Estimated by a model fitted to DFT

formula; symmetry; case; theory; pair binding energy for a Fermi level at the conduction band's bottom [eV]
zinc-blende AlAs; F-43m; one B atom in place of a host Al atom with an interstitial F atom as its nearest neighbour; ML-HSE06; 0.07